Surrogate-model predictions for materials that may not exist (not simulated directly)

| formula | symmetry | theory | remark | result |
|---|---|---|---|---|
| K on InGaAs2(001) | - | ML-DFT (r2SCAN) | - | specific interface energy γ_i -0.45 J m-2 |
| amorphous 74HfO2–17TiO2–9ZrO2 (mol%) | - | ML-r2SCAN with HSE06's shift | a learned potential made the glass; this method failed a lab check | predicted Tauc gap energy E_T 4.36 eV |
| Ba(ScF4)2 | R-3m | ML-DFT (r2SCAN) | - | electron effective mass 9.7 m_e |
| Sr2LuFeO6 | Fm-3m | ML-hybrid DFT (HSE06) | - | predicted VBM–CBM gap 2.09 eV |
| crystalline Ir3Os on amorphous SiO2 | - | ML-DFT (r2SCAN) | a learned potential made the glass | unrelaxed work of separation 0.54 J m-2 |
| a-As25Ba18Ge17Se40 | - | ML-r2SCAN+rVV10 | a learned potential made the glass | energy of formation -0.59 eV/atom |
| InP(110) covered by IrSn2 | - | ML-r2SCAN with HSE06 band edges | this method failed a lab check | electron barrier height 0.41 eV |
| Pt(001) coating on Mo-terminated SrMoO3(001) | - | ML-r2SCAN+rVV10 | this method failed a lab check | interfacial work of separation 2.65 J m-2 |